Sc0.86Hf0.14F3.1 displays an ML-estimated modulus of compression of 80 GPa.